Please note that all values here are machine-learned estimates of the indicated method's results, not actual calculations or measurements. Some random noise has been added.

The ML-HSE06 neutral complex binding energy for the nearest-neighbour configuration of the Si_Al substitutional defect and substitutional Bi on the N site in AlN is 0.37 eV.
Property: complex binding energy (sum of the two neutral formation energies minus that of the neutral pair); system: a defect pair in 3C-SiC with the Sb-on-C substitution next to the H-on-C substitution; ML-HSE06 value: about 3.0 eV.
The predicted pair binding energy (neutral charge states, negative if unbound) for Mg substituting for Ga directly beside the Zn-on-Ga substitution in zinc-blende GaP, using ML-HSE06, is about 0.46 eV.
With the ML-HSE06 functional, the pairwise binding energy for a complex of the Ru interstitial and one F atom in an interstitial position at nearest-neighbour separation in 4H-SiC (remark: all defects neutral) works out to 2.0 eV.
ML-HSE06 | bulk hexagonal BN with one Co atom in place of a host B atom sitting right next to a single Cr interstitial | neutral-pair binding energy | about 2.0 eV
When the nearest-neighbour pair of substitutional Sb on the O site and H at a site normally held by O in SnO2 (P42/mnm) (remark: all defects neutral) is treated with ML-HSE06, the defect-defect binding energy is -0.2 eV.
Using ML-HSE06, we find that the binding energy for one Br atom in place of a host O atom paired with an extra F atom between lattice sites at nearest-neighbour distance in SiO2 (remark: all defects neutral) is about 5.15 eV.
[ML-HSE06] The binding energy (separated minus paired, all defects neutral) for Ga2O3 containing the C interstitial and substitutional C on the Ga site as nearest neighbours is about 2.3 eV.
In this work, the defect-defect binding energy for a complex of Mn at an interstitial site and Na at an interstitial site at nearest-neighbour separation in Sc2O3 (Ia-3) (remark: all defects neutral) at the ML-HSE06 level is 0.8 eV.
The predicted neutral-pair binding energy (positive when the pair is more stable than its separate neutral parts) for zinc-blende GaAs containing a single Pt atom replacing Ga and the As monovacancy as nearest neighbours, using ML-HSE06, is 2.15 eV.
Checked the ML-HSE06 binding energy (cost of moving the two defects far apart, all species neutral) for B occupying one C site and one Be atom in place of a host C atom side by side in diamond and got about 1.8 eV.
For a defect pair in θ-Al2O3 with Cl at a site normally held by O next to an extra Ni atom between lattice sites, we find the ML-HSE06 pair binding energy (energy of the isolated neutral defects minus that of the neutral pair) to be -0.9 eV.
Our ML-HSE06 estimate of the binding energy (cost of moving the two defects far apart, all species neutral) for the P_O substitutional defect with H at an interstitial site as its nearest neighbour in cuprite Cu2O is about 2.0 eV.
With ML-HSE06, the neutral-state binding energy for the nearest-neighbour configuration of an extra vanadium atom between lattice sites and substitutional Cd in diamond is 5.7 eV.
When the product of the Au adatom falling into the Mo monovacancy in monolayer MoTe2 (remark: all defects neutral) is treated with ML-HSE06, the defect-pair binding energy is 2.42 eV.
